These calculated values have been blurred a little, so none is exact.

Note on a Be_B-O_N pair in cubic BN: binding energy Eb for neutral pair from neutral constituents (energy cost of separating the pair) with approximate HSE06 is about 7.0 eV.
What does approximate HSE06 give for the binding energy Eb for neutral pair from neutral constituents (energy cost of separating the pair) of interstitial H next to interstitial H in rutile SnO2 (P42/mnm)? about -0.1 eV.
Density functional theory with approximate HSE06 puts the binding energy Eb for neutral pair from neutral constituents (energy cost of separating the pair) for a B_Si-F_O pair in sinoite (Si₂N₂O) (remark: the host may rearrange around F_O(0)) at about 6.3 eV.
With exchange and correlation described by approximate HSE06, the binding energy Eb for neutral pair from neutral constituents (energy cost of separating the pair) for a Be_In-O_P pair in InP is 2.05 eV.
